Estimated by a model fitted to DFT

According to ML-estimated hybrid DFT (HSE06), a complex of a vanadium interstitial and substitutional Si on the Y site in bixbyite yttrium sesquioxide (remark: shallow levels aren't counted) has a transition level above valence band (0/-1) of 4.63 eV.
At the estimated HSE06 level, the N_O substitutional defect and Re substituting for Sc side by side in cubic Sc2O3 in Ia-3 (remark: shallow levels aren't counted) shows a (+5/+4) level measured from the valence band maximum of 0.86 eV.